Estimated by a model fitted to DFT

formula  functional  remark  work of separation [J/m2]
fcc platinum(110) with a cubic V3Sb(110) overlayer  ML-r²SCAN+rVV10  -  7.1
Pm-3m YAg(110) on Cmcm CrB(010)  ML-r²SCAN+rVV10  -  3.4
Fd-3m Ti2C(110) on Fd-3m MgRh2O4(110)  ML-r²SCAN+rVV10  this method failed a lab check: work of separation  6.6
zinc-blende aluminum antimonide (110) with a rhombohedral RbPrSe2(10-14) overlayer  ML-r²SCAN+rVV10  -  0.5
orthorhombic barium zinc fluoride (110) with a tetragonal dimolybdenum boride (101) overlayer  ML-r²SCAN+rVV10  this method failed a lab check: work of separation  1.6
bcc tantalum(110) with a cubic trimolybdenum silicide (100) overlayer  ML-r²SCAN+rVV10  -  4.8
platinum(001) coating on sodium oxide (110)  ML-r²SCAN+rVV10  this method failed a lab check: a work of adhesion's change between two substrates  1.8
cubic MgAu(111) with a cubic MgAg(111) overlayer  ML-r²SCAN+rVV10  -  2.7